| formula | symmetry | system | theory | remark | result |
|---|---|---|---|---|---|
| ZnNd2Si3 | #191 | neutral Nd vacancy (V_Nd), Nd-rich chemical potentials | ML-DFT-r2SCAN | - | formation energy 4.0 eV |
| In2RuCa | #63 | (001) face | ML-DFT-r2SCAN | - | work function 3.9 eV |
| BeTiN2 | I-42d | (103) surface, from the bulk band edges | ML-DFT-HSE06 | - | ionization potential 5.5 eV |
| LiRbS | #129 | - | ML-r²SCAN+rVV10 | without LO-TO splitting | highest zone-center phonon frequency 387 cm⁻¹ |